Estimates, from a fitted model

Columns: ML-estimated bulk modulus B [GPa]; ML-estimated highest phonon frequency [cm⁻¹]; ML-estimated total thermal conductivity [W/(m K)]; ML-estimated hardness [GPa]
K2Ce(VO4)2 = 47.1, 897, 1.9, 3.9
Cs2Eu2BFe8As9 = 53, 454, 2.0, 4.5
SmTi2B2C = 157, 837, 23, 15
V8P = 191, 446, 13, 8
TbSe2 = 80, 209, 10, 2.6
tetragonal MgBrF (P4/nmm) = 40.4, 461, 3.7, 1.6
InS2 = 52, 417, 2.4, 2.6
Pt3PdAs (Pm-3m) = 209, 233, 13, 2.7
Ga1.13Cr0.87O3 = 217, 731, 6.7, 17
NO3 = 8.5, 1908, 3.3, 0.9
LaN2 = 123, 1295, 10, 8
Dy2Sn2Te7 = 32.2, 181, 0.62, 1.7
ordered Mg0.125Zn0.875Te = 48.8, 266, 4.4, 1.4
NbV2 = 185, 344, 14, 4.5
SeF = 11.2, 465, 1.6, 0.77
SeSiS = 15.5, 579, 4.6, 1.3
orthorhombic LaFeSb3 (Pbcm) = 80, 220, 2.8, 3.3
trigonal BaLi2Bi2 (P-3m1) = 30.6, 296, 9, 1.5
Y2CoSbO7 = 176, 739, 2.4, 12
Sb2S0.6Se2.4 = 29.6, 271, 0.9, 0.8
EuAg2S2 = 57, 235, 1.0, 1.3
triclinic Sr3Al4O9 (P-1) = 93, 901, 2.9, 6.4
Ba4Se5 = 38.5, 173, 1.1, 1.6
Ta0.0688Ti0.7912Al0.1V0.04 = 113, 313, 5.0, 4.5
MnCoRu = 187, 263, 26, 2.9
tetragonal SrCl0.8Br0.2F (P4/nmm) = 55, 333, 1.5, 1.1
Sr3Sc4SiO11 = 139, 863, 2.6, 9
Zr2.03Ni2Sn0.97 = 148, 261, 15, 10
orthorhombic Sc2Se3 (Fddd) = 56, 285, 2.7, 3.5
Ba2Na2IF11 = 32.5, 538, 0.76, 1.4
Na2Cd3Br4Cl4 = 20.5, 254, 0.68, 0.43
Y2Te3 = 39.1, 178, 1.7, 2.1